Source of all values: a machine-learned model estimating the named method's output, not calculations or measurements. Some random noise has been added.

Entry for the Ge vacancy paired with O on the Ge sublattice at nearest-neighbour distance in SiGe: ML-estimated HSE06 binding energy (cost of moving the two defects far apart, all species neutral) = 1.7 eV.
Going by ML-estimated HSE06, the pair stabilization energy (energy saved by combining two neutral defects into a neutral complex) for P occupying one Ge site adjacent to substitutional Pt in Ge should be about 1.38 eV.
The table lists the ML-estimated HSE06 interstitial trapping energy for Na at an interstitial site bound to the As4V cluster in Ge (remark: all defects neutral) as 2.0 eV.
The interstitial trapping energy for the Zn2V complex in Ge after capturing an interstitial O atom (remark: all defects neutral), according to ML-estimated HSE06, is about 2.15 eV.
Based on ML-estimated HSE06, the pairing energy (isolated neutral defects minus neutral pair, positive if bound) for the S interstitial paired with interstitial Zr at nearest-neighbour distance in germanium is estimated at about 1.36 eV.
For the attachment energy (one extra neutral interstitial joining a neutral cluster, positive if bound) for an extra Nb atom between lattice sites bound to the dopant-decorated vacancy SeV in Si, the ML-estimated HSE06 value is 2.8 eV.
ML-estimated HSE06 interstitial trapping energy (energy before capture minus energy after, neutral charge states throughout) for the dopant-decorated vacancy Zn3V in Ge (Fd-3m) with a single Na interstitial attached: 2.2 eV.
ML-estimated HSE06 puts the binding energy (energy released when two neutral defects form a neutral pair) for a pair of adjacent defects in Ge comprising an extra W atom between lattice sites and a single Pt interstitial at about 1.2 eV.
Checked the ML-estimated HSE06 defect-pair binding energy (all species neutral, positive for attraction) for a substitutional Br atom paired with the Nb_i defect at nearest-neighbour distance in Ge and got about 2.3 eV.
Result for the B_Si substitutional defect adjacent to one Sc atom in an interstitial position in silicon, ML-estimated HSE06 level, binding energy (cost of moving the two defects far apart, all species neutral): 1.4 eV.
Checked the ML-estimated HSE06 complex binding energy (sum of the two neutral formation energies minus that of the neutral pair) for an interstitial Na atom with Sb on the Si sublattice as its nearest neighbour in silicon and got 0.1 eV.
